ML estimates for materials that may not exist (not first-principles results).

[ML-r²SCAN+U and PBEsol+U] Sr2LaCo2BiO8 in No. 146: centre of the most intense infrared absorption band = 372 1/cm
[ML-r²SCAN+rVV10 and r²SCAN] BaAu2GeRb3S in P1: centre of the most intense infrared absorption band = 242 1/cm
[ML-r²SCAN+U and HSE06] Ra2SrNpO6 in No. 14: centre of the most intense infrared absorption band = 527 1/cm
[ML-r2SCAN] Zn(C2O4)(OH)2 in No. 15: centre of the most intense infrared absorption band = 3384 1/cm
[ML-r2SCAN] Ag5(PO4)Se in P4/nmm: centre of the most intense infrared absorption band = 1018 1/cm
[ML-r²SCAN+U and HSE06] Li2CoAlF7 in No. 2: centre of the most intense infrared absorption band = 551 1/cm
[ML-r²SCAN and HSE06] K6TlF12 in No. 148: centre of the most intense infrared absorption band = 364 1/cm
[ML-r2SCAN] MgZn2F6 in No. 14: centre of the most intense infrared absorption band = 426 1/cm
[ML-r2SCAN] La2AgP2O in No. 12: centre of the most intense infrared absorption band = 267 1/cm
[ML-r2SCAN] Zn2TeS in No. 115: centre of the most intense infrared absorption band = 233 1/cm
[ML-r2SCAN] MgH4C4O6 in No. 2: centre of the most intense infrared absorption band = 3179 1/cm
[ML-r2SCAN] MgZn8P2Se6 in Imm2: centre of the most intense infrared absorption band = 283 1/cm
[ML-r2SCAN] Na2S2O7 in P-1: centre of the most intense infrared absorption band = 1129 1/cm
[ML-r2SCAN] AcTaO4 in No. 15: centre of the most intense infrared absorption band = 531 1/cm
[ML-r²SCAN and HSE06] ScGaO3 in No. 148: centre of the most intense infrared absorption band = 406 1/cm
[ML-r2SCAN] KSbO2 in No. 57: centre of the most intense infrared absorption band = 396 1/cm
[ML-r2SCAN] Hf2RuPdSb2 in I-42d: centre of the most intense infrared absorption band = 203 1/cm
[ML-r²SCAN+rVV10 and r²SCAN] La4P2S3 in No. 12: centre of the most intense infrared absorption band = 224 1/cm
[ML-r2SCAN] BeZnCuPS3 in No. 62: centre of the most intense infrared absorption band = 538 1/cm
[ML-r2SCAN] Cs3AtBr2F3 in Pmmm: centre of the most intense infrared absorption band = 248 1/cm
[ML-r²SCAN+rVV10 and r²SCAN] RbGaCl4 in No. 52: centre of the most intense infrared absorption band = 368 1/cm
[ML-r²SCAN+U and HSE06] Ba4CrTaO8 in Cmmm: centre of the most intense infrared absorption band = 304 1/cm
[ML-r2SCAN] BeSrCr2O8 in No. 148: centre of the most intense infrared absorption band = 891 1/cm
[ML-r2SCAN] Ag5(PO4)Te in P4/nmm: centre of the most intense infrared absorption band = 1003 1/cm
[ML-r2SCAN] BaCa2AsPO8 in No. 1: centre of the most intense infrared absorption band = 987 1/cm
[ML-PBEsol+U] Mn2CaSi2O7 in No. 113: centre of the most intense infrared absorption band = 924 1/cm
[ML-r²SCAN and HSE06] RbCa3RuO6 in No. 167: centre of the most intense infrared absorption band = 444 1/cm
[ML-r2SCAN] Ag2ZnSiTe2Se2 in C2: centre of the most intense infrared absorption band = 386 1/cm
[ML-r²SCAN+U and HSE06] Sr3Zn2NiAuCl8F6 in No. 15: centre of the most intense infrared absorption band = 326 1/cm
[ML-r2SCAN] CsSrSbO3 in No. 198: centre of the most intense infrared absorption band = 634 1/cm
[ML-r2SCAN] La3CuO6 in No. 194: centre of the most intense infrared absorption band = 326 1/cm
[ML-r²SCAN+rVV10 and HSE06] KGdS2 in R-3m: centre of the most intense infrared absorption band = 179 1/cm